Rough figures, taken from calculations and perturbed at random

Q: What does approximate HSE06 give for O-site F next to O-site N in rhombohedral lanthanum aluminum oxide (space group R-3c) (remark: the host may rearrange around F_O–N_O(+3); the host may rearrange around N_O(+2))?
A: The binding energy of the complex (positive = bound) for F(O)• + N(O)•• -> (F(O)–N(O))••• is -0.79 eV.

Task: estimate the approximate HSE06 result for the O vacancy next to the O vacancy in hafnium dioxide (HfO2) (space group Pca21).
Answer: binding energy of the complex (positive = bound) for V(O)× + V(O)• -> (V(O)–V(O))• -0.3 eV

Task: estimate the approximate HSE06 result for As on N's site next to interstitial H in wurtzite GaN (space group P63mc).
Answer: binding energy of the complex (positive = bound) for n-type limit, E_F = E_c 0.4 eV

Q: What does approximate r2SCAN give for diffusion of interstitial Mo in ordered In0.5Ga0.5As (space group P-4m2) (ordered zinc-blende, 2+ charge state, unpaired electrons: 2) (remark: The search reached its limit of time before it had tried every likely hop, so a lower path is likelier than usual; If the spin changes on the way, to 4 unpaired electrons, the barrier in r2SCAN could be as low as 0.62 eV; If the spin changes on the way, to 4 unpaired electrons, the barrier in HSE06 could be as low as 0.62 eV)?
A: The migration energy for two-dimensional diffusion in the (0 0 1) plane is 0.8 eV.

Q: What does approximate HSE06 give for substitutional As next to a native Si interstitial in diamond cubic elemental silicon (space group Fd-3m)?
A: The binding energy of the complex (positive = bound) for As(Si)• + Si(i)× -> (As(Si)–Si(i))• is 0.29 eV.

Q: What does approximate HSE06 give for Zr-site La next to Zr-site Si in m-zirconium oxide?
A: The binding energy of the complex (positive = bound) for La(Zr)′ + Si(Zr)• -> (La(Zr)–Si(Zr))× is 1.06 eV.

Task: estimate the approximate HSE06 result for C-site S next to a N interstitial in 4H-carborundum (remark: N_i can rearrange into a lower defect).
Answer: binding energy of the complex (positive = bound) for neutral defects 1.8 eV

Q: What does approximate HSE06 give for Ge on Y's site next to Ge on Y's site in cubic Y2O3 (space group Ia-3)?
A: The (0/2−) level relative to the valence band maximum is 4.09 eV.

Task: estimate the approximate r2SCAN result for C-vacancy-assisted migration of C-site N in carbon (C) (space group Fd-3m) (diamond-cubic, 1- charge state, unpaired electrons: 2) (remark: If the spin changes on the way, to 0 unpaired electrons, the barrier in r2SCAN could be as low as 5.76 eV; If the spin changes on the way, to 0 unpaired electrons, the barrier in HSE06 could be as low as 6.05 eV, or lower if opposite spins part).
Answer: migration barrier for 3D diffusion 6.83 eV

Task: estimate the approximate HSE06 result for B-site C next to the N vacancy in c-boron nitride (remark: C_B–v_N(-2) can rearrange into a lower defect; the host may rearrange around C_B–v_N(-2); C_B–v_N can rearrange into a lower defect; v_N can rearrange into a lower defect).
Answer: binding energy of the complex (positive = bound) for C(B)′ + V(N)′ -> (C(B)–V(N))′′ 3.57 eV

Q: What does approximate HSE06 give for Ga-site Sn next to a H interstitial in zincblende gallium monoarsenide (space group F-43m)?
A: The binding energy of the complex (positive = bound) for Sn(Ga)• + H(i)• -> (Sn(Ga)–H(i))•• is 0.05 eV.

Task: estimate the approximate HSE06 result for S-site O next to Mo-site Re in molybdenite (molybdenum(IV) sulfide) (space group P63/mmc) (remark: the donor level of Re_Mo is probably too deep).
Answer: binding energy of the complex (positive = bound) for E_F = E_v + E_g/2 -0.25 eV

Q: What does approximate HSE06 give for Si on Sc's site next to Si on Sc's site in cubic Sc2O3 (space group Ia-3) (remark: some electrons of Si_Sc–Si_Sc(-4) may be the host's own)?
A: The binding energy of the complex (positive = bound) for Si(Sc)′ + Si(Sc)′ + 2 e⁻ -> (Si(Sc)–Si(Sc))′′′′ is 0.98 eV.

Q: What does approximate r2SCAN give for Cu migration by the interstitial mechanism in HfSiO4 (space group I41/amd) (zircon-type, charge +1)?
A: The ΔE_m ([0 0 1] direction) is 0.03 eV.

Task: estimate the approximate HSE06 result for Ca-site Y next to a H interstitial in calcium difluoride (CaF2) (space group Fm-3m).
Answer: binding energy of the complex (positive = bound) for Y(Ca)• + H(i)′ -> (Y(Ca)–H(i))× 1.3 eV

Task: estimate the approximate HSE06 result for O-site N next to Ge-site Y in alpha-quartz germanium oxide (remark: N_O–Y_Ge can rearrange into a lower defect; Y_Ge can rearrange into a lower defect).
Answer: binding energy of the complex (positive = bound) for N(O)× + Y(Ge)′ -> (N(O)–Y(Ge))′ -0.52 eV